Rough figures, taken from calculations and perturbed at random

monoclinic HfO2 in P21/c, complex of substitutional C on the O sublattice and substitutional Sn on the Hf sublattice by approximate HSE06 → neutral complex dissociation energy 1.95 eV
A-La2O3, N at an O site by approximate HSE06 (remark: the host may rearrange around N_O(+2)) → ε(+2/0) above the valence band maximum 1.97 eV
SiC in F-43m, P migration by the vacancy mechanism, 3C, on Si's site, paired with a vacancy of Si, charge +1 by approximate HSE06 (remark: In r2SCAN the search met a form with two or more host atoms on other elements' sites, 3.4 eV under the path's top; The program warned of excitonic_instability at the lowest form or on the highest hop, so an electronic state may not be the lowest; At the highest saddle the closed shell isn't the lowest electronic state; If the spin changes on the way, to 2 unpaired electrons, the barrier in r2SCAN could be as low as 5.68 eV; If the spin changes on the way, to 2 unpaired electrons, the barrier in HSE06 could be as low as 6.40 eV) → kinetic barrier to long-range diffusion (in all three dimensions) 7.11 eV
Ir in Fm-3m, Sn(Ir) diffusing via V(Ir), fcc by approximate r2SCAN → migration enthalpy (in all three dimensions) 3.3 eV